| Formula | Symmetry | Case | Functional | Remark | Result |
|---|---|---|---|---|---|
| TiLa3C | R3, rhombohedral | - | ML-r2SCAN+rVV10 | - | E_form -0.09 eV/atom |
| ZnS1−xTex (x = 0.3125)/Si1−xGex (x = 0.5) heterojunction on Si(110) | - | - | ML-HSE06 with spin–orbit coupling | this method failed a lab check | valence band step from Si0.5Ge0.5 to ZnS0.6875Te0.3125 -0.76 eV |
| Sc4Sb3As | P-43m, cubic | - | ML-r2SCAN+rVV10 | - | average linear thermal expansion coefficient at 300 K 7.5 ppm/K |
| Fm-3m PbS(111) on P-1 HfZrO4(110) [baddeleyite (110)] | - | - | ML-r2SCAN+rVV10 with HSE06 band edges | - | valence band step from HfZrO4 to PbS 2.85 eV |
| CdCu2GeTeS3 | Cm, monoclinic | - | ML-GW (G₀W₀@r2SCAN) | - | estimated electronic band gap 0.82 eV |
| NpLiNaS3 | P21/m, monoclinic | sodium on the neptunium site (NaNp) | ML-r2SCAN with HSE06 band edges | further charges may be stable | acceptor level (-1/0) above E_v 0.80 eV |
| Pt2Ca5O9 | P321, trigonal | single Ca ↔ Pt site swap, charge: 0 | ML-r2SCAN meta-GGA | - | formation energy of a pair of neighbouring anti-site defects 2.63 eV |
| Mg2Cu on an InAs(110) substrate | - | - | ML-r2SCAN meta-GGA | - | interface energy 0.11 J m⁻² |